Calculated results with some random noise added

approximate HSE06 run on monoclinic HfO2, Ba on Hf's site next to C on O's site (remark: the host may rearrange around Ba_Hf–C_O(+4); Ba_Hf–C_O(+4) may not be converged) finished: (+4/+2) level measured from the valence band maximum = 2.41 eV
approximate HSE06 run on Hf0.5Zr0.5O2 in hafnia's polar orthorhombic form, with Hf and Zr in alternate (001) planes, nearest-neighbour pair of the Y-on-Hf substitution and Mg on the Hf sublattice (remark: Mg_Hf–Y_Hf can rearrange into a lower defect) finished: position of the 0/-1 level above the VBM = 0.82 eV
approximate HSE06 run on 4H-SiC, nearest-neighbor pair of scandium in place of one silicon atom and an aluminum atom occupying a silicon site finished: transition level for -1/-2 relative to the VBM = 1.16 eV